Machine-learning estimates for known or invented materials:

When La7GdFe2Sn6O27 [C2/m] is calculated with ML-r2SCAN, the ionic permittivity is 17.3.
When As₄S₄ (tetraarsenic tetrasulfide) [C2/c, monoclinic] is calculated with ML-r2SCAN and r2SCAN+rVV10, the ionic permittivity is 0.68.
When Ca4In2O7 [P63/mmc] is calculated with ML-r2SCAN, the ionic permittivity is 9.2.
We ran ML-r2SCAN and r2SCAN+rVV10 on Ca₂LaYB₂S₈ [P6₃/mmc, hexagonal] and found that its ionic permittivity is 7.8.
When LiGaTe₂ (lithium gallium telluride) [Pmn2₁, orthorhombic] is calculated with ML-r2SCAN and r2SCAN+rVV10, the ionic permittivity is 2.45.
When SbAsTe3 [C2/m] is calculated with ML-r2SCAN and r2SCAN+rVV10, the ionic permittivity is 68.
We ran ML-r2SCAN on Ca2PbZrO6 [R-3] and found that its ionic permittivity is 21.2.
We ran ML-r2SCAN on Na₂SnTeO₆ [Pnn2, orthorhombic] and found that its ionic permittivity is 6.8.
When BaGa₂SbMoS₈ [Pmm2, orthorhombic] is calculated with ML-r2SCAN, the ionic permittivity is 9.0.
We ran ML-r2SCAN on Ba₆TiZnAs₂Se₆ [P-1, triclinic] and found that its ionic permittivity is 8.4.
We ran ML-r2SCAN+rVV10 and HSE06 on RbAgF₂ [P3₁12, trigonal] and found that its ionic permittivity is 4.39.
We ran ML-r2SCAN and r2SCAN+rVV10 on Os₁₂H₁₀Br₂CdN₂O₄ [P-1, triclinic] and found that its ionic permittivity is 3.11.
When InGaAsP [R3m, rhombohedral] is calculated with ML-r2SCAN and r2SCAN+rVV10, the ionic permittivity is 2.56.
We ran ML-r2SCAN on Ag4HgGe2S7 [Cc] and found that its ionic permittivity is 6.5.
We ran ML-r2SCAN+U and HSE06 on Ba2CdCuCr2F14 [C2/c] and found that its ionic permittivity is 6.1.
We ran ML-r2SCAN on NaNOF₃ [P2₁/c, monoclinic] and found that its ionic permittivity is 2.46.
When SrZnH₄ [Cmc2₁, orthorhombic] is calculated with ML-r2SCAN, the ionic permittivity is 8.7.
We ran ML-r2SCAN on pyrochlore Gd₂Pt₂O₇ and found that its ionic permittivity is 7.9.
When TmScS₃ [I-42d, tetragonal] is calculated with ML-r2SCAN and r2SCAN+rVV10, the ionic permittivity is 14.3.
We ran ML-r2SCAN on ScGaF₆ [Fm-3m, cubic] and found that its ionic permittivity is 4.22.
When C14H14CdN4O4 [Iba2] is calculated with ML-r2SCAN, the ionic permittivity is 1.51.
We ran ML-r2SCAN and r2SCAN+rVV10 on TlCuPaSe₃ [Cmcm, orthorhombic] and found that its ionic permittivity is 11.0.
We ran ML-r2SCAN+U and HSE06 on Li₂Er₂Mo₃W₃O₁₆ [P3m1, trigonal] and found that its ionic permittivity is 10.1.